Estimated by a model fitted to DFT

Crystal & Symmetry & System & Functional & Remark & Result \\
\hline
wurtzite GaN & - & substitutional Al on the Ga site with Sr on the Ga sublattice as its nearest neighbour & estimated HSE06 & - & binding energy with pair and constituents neutral 0.13 eV \\
bulk 2H-WS2 & - & nearest-neighbor pair of interstitial C and a La atom occupying a W site & ML-predicted HSE06 & - & reaction energy gain for La_W(-1) + C_i(0) → La_W–C_i(-1) 1.38 eV \\
cubic Y2O3 & Ia-3 & nearest-neighbor pair of lithium at an yttrium site and fluorine substituting for oxygen & ML-HSE06 & - & binding energy of the complex formed via F_O(+1) + Li_Y(0) → F_O–Li_Y(+1) 0.66 eV \\
α-quartz SiO2 & - & extra C atom between lattice sites with one As atom in place of a host Si atom as its nearest neighbour & ML-estimated HSE06 & - & equilibrium binding energy at the valence band's top -2.06 eV \\
4H-SiC & P63mc & Mn_C-F_i pair & ML-predicted HSE06 & - & equilibrium binding energy at the valence band's top 0.65 eV \\
garnet Y3Al5O12 & - & Zr_int, q = +4 & ML-HSE06 & - & activation energy for migration 1.7 eV \\
diamond cubic Si & Fd-3m & complex of an extra, interstitial Li atom and an extra, interstitial N atom & ML-estimated HSE06 & - & fixed-charge binding energy for Li_i(+1) + N_i(-1) → Li_i–N_i(0) 1.37 eV \\
bixbyite In2O3 & - & Ca on In's site next to interstitial In & ML-predicted HSE06 & - & binding energy for E_F pinned at the host's own trapped hole's level 1.51 eV \\
alpha-SnO & P4/nmm & complex of the In-on-Sn substitution and the Cl_i defect at nearest-neighbour separation & ML-predicted HSE06 & - & binding energy of the 0 complex 0.5 eV \\
cubic BAs & F-43m & Al on B's site next to Ca on B's site & estimated HSE06 & - & pair binding energy at total charge +1 0.17 eV \\
rock-salt MgO & - & Sn on Mg's site next to a vacancy of Mg & surrogate HSE06 & shallow levels aren't counted & (0/-2) level measured from the valence band maximum 5.35 eV \\
wurtzite AlN & P63mc & As on N's site next to As on N's site & surrogate HSE06 & - & binding energy of the complex formed via As_N(0) + As_N(0) → As_N–As_N(0) 0.03 eV \\
bulk 2H-MoS2 & - & Se-on-S substitution directly beside Al occupying one Mo site & ML-HSE06 & shallow levels aren't counted & -1/-2 level below the conduction band minimum 0.88 eV \\
beta-Si3N4 & P63/m & Sr on Si's site next to interstitial K & ML-estimated HSE06 & shallow levels aren't counted & transition level above valence band (+1/0) 1.12 eV \\
rhombohedral perovskite LaAlO3 & - & vacant La site adjacent to Na occupying one Al site & estimated HSE06 & - & binding energy of the -4 complex 0.22 eV \\
m-HfO2 & - & Cr_i defect with substitutional C on the O site as its nearest neighbour & ML-estimated HSE06 & shallow levels aren't counted & location of ε(+2/+1) above the valence band edge 2.48 eV \\
HfZrO4 & Pc & nearest-neighbor pair of a hydrogen atom at an interstitial site and rhenium at a zirconium site, an ordered alloy & ML-predicted HSE06 & - & binding energy (Fermi level at the conduction band's bottom) -0.08 eV \\
ZnS & F-43m & interstitially diffusing Br in the -1 charge state, zinc-blende & ML-estimated r2SCAN & - & migration enthalpy 0.63 eV \\
GaAs & F-43m & Ge(i), q = -2, zinc-blende & ML-r2SCAN & - & kinetic barrier to long-range diffusion 0.94 eV \\
wurtzite ZnO & - & Si substituting for Zn directly beside C on the Zn sublattice & surrogate HSE06 & - & equilibrium binding energy at the valence band's top -0.99 eV \\
InP & - & Nb atom at an interstitial site, q = +4, zinc-blende & ML-predicted HSE06 & - & rate-limiting migration barrier 2.2 eV \\
hexagonal La2O3 & P-3m1 & interstitial H next to interstitial vanadium (V, which isn't a vacancy) & ML-HSE06 hybrid DFT & shallow levels aren't counted & trap depth E$_{c}$ − E$_{t}$ (+/0) 1.75 eV \\
rutile TiO2 & - & substitutional Be on the Ti site adjacent to Ge at a site normally held by Ti & estimated HSE06 & - & energy released by the reaction Be_Ti(+1) + Ge_Ti(0) → Be_Ti–Ge_Ti(+1) 0.18 eV \\
LiTaO3 & - & interstitially diffusing Ru, q = +1, rhombohedral & surrogate r2SCAN & - & kinetic barrier to long-range diffusion 2 eV \\